Neural-network predictions for real and hypothetical materials.

| compound | symmetry | functional | plasma energy [eV] |
|---|---|---|---|
| Y₈Nb₃Ga₁₆CuPd₄ | Cmcm, no. 63 | ML-r2SCAN | 2.2 |
| CePt₃Al₂ | P6/mmm, no. 191 | ML-r2SCAN | 4.5 |